Values estimated by a neural network for possibly hypothetical materials (not first-principles results):

1. TaOBrF₂ (space group C2/m, #12): ML-r2SCAN+rVV10 predicted band gap 3.15 eV
2. La₂Ru₂Cu (space group Immm, #71): ML-DFT-r2SCAN predicted band gap 0.00 eV
3. NaAg3Th2O6 (space group C2/m): ML-DFT-r2SCAN predicted band gap 2.79 eV
4. Ti4V2Cr3Cu3O19 (space group P21): ML-r2SCAN+U predicted band gap 0.54 eV